{"formula": "tetragonal NbAuAl", "sg": "I4mm", "xc": "ML-PBEsol+SOC", "electrical resistivity at 300 K [μΩ·cm]": 22}
{"formula": "monoclinic La₁₂AlBO₂₃", "sg": "P2", "xc": "ML-DFT-r2SCAN", "effective mass of a hole (m*_h) [mₑ]": 7}